ML estimates for possibly hypothetical materials.

potassium aluminum oxide K5Al3O6 in No. 122 / ML-r2SCAN+U and HSE06 / εs 8.3
SrMnSbTe2PdBr6 in No. 2 / ML-r2SCAN+rVV10 and PBEsol+U / εs 18.9
RbKAgBi intermetallic in No. 38 / ML-r2SCAN and r2SCAN+rVV10 / εs 11.2
cobalt tantalum fluoride CoTa2F12 in No. 2 / ML-r2SCAN+U+rVV10 and HSE06 / εs 5.36